Estimated by a model fitted to DFT

With surrogate hybrid DFT (HSE06), we obtain for the Be<sub>i</sub>-Ni<sub>i</sub> associate in monoclinic HfO<sub>2</sub> a binding energy E<sub>b</sub> (energy cost of separating the pair) for neutral pair from neutral constituents of 0.55 eV.
Calculations on the Si<sub>Al</sub>-Co<sub>i</sub> associate in corundum (Al<sub>2</sub>O<sub>3</sub>) with ML-predicted hybrid DFT (HSE06) yield a binding energy E<sub>b</sub> (energy cost of separating the pair) for Si<sub>Al</sub> (q = +1) + Co<sub>i</sub> (q = +1) → (Si<sub>Al</sub>-Co<sub>i</sub>) (q = +2) of -0.26 eV.
Calculations on the Cl<sub>i</sub>-Ga<sub>i</sub> associate in GaN with ML-hybrid DFT (HSE06) yield a binding energy E<sub>b</sub> (energy cost of separating the pair) for Cl<sub>i</sub> (q = +1) + Ga<sub>i</sub> (q = +3) → (Cl<sub>i</sub>-Ga<sub>i</sub>) (q = +4) of -0.85 eV.
With ML-hybrid DFT (HSE06), we obtain for the Ga<sub>Hf</sub>-F<sub>i</sub> associate in ordered Hf<sub>0.5</sub>Zr<sub>0.5</sub>O<sub>2</sub> (Pc) (compositionally ordered alloy) a binding energy E<sub>b</sub> (energy cost of separating the pair) for neutral pair from neutral constituents of 1.23 eV.
With ML-predicted hybrid DFT (HSE06), we obtain for the La<sub>Si</sub>-Co<sub>i</sub> associate in zinc blende Si<sub>0.5</sub>Ge<sub>0.5</sub> (compositionally ordered alloy) a binding energy E<sub>b</sub> (energy cost of separating the pair) for neutral pair from neutral constituents of 1.26 eV.
With surrogate hybrid DFT (HSE06), we obtain for the Sn<sub>Al</sub>-Fe<sub>i</sub> associate in AlN a binding energy E<sub>b</sub> (energy cost of separating the pair) for Sn<sub>Al</sub> (q = 0) + Fe<sub>i</sub> (q = 0) → (Sn<sub>Al</sub>-Fe<sub>i</sub>) (q = 0) of 0.71 eV.
Calculations on substitutional bismuth on the silicon site paired with interstitial vanadium in β-SiC with ML-estimated hybrid DFT (HSE06) yield a binding energy E<sub>b</sub> (energy cost of separating the pair) for Bi<sub>Si</sub> (q = +1) + vanadium<sub>i</sub> (q = 0) → (Bi<sub>Si</sub>-vanadium<sub>i</sub>) (q = +1) of 0.29 eV.
Calculations on the Al<sub>Zr</sub>-Re<sub>Zr</sub> associate in monoclinic ZrO<sub>2</sub> with ML-predicted hybrid DFT (HSE06) yield a binding energy E<sub>b</sub> (energy cost of separating the pair) for Al<sub>Zr</sub> (q = -1) + Re<sub>Zr</sub> (q = 0) → (Al<sub>Zr</sub>-Re<sub>Zr</sub>) (q = -1) of 0.11 eV.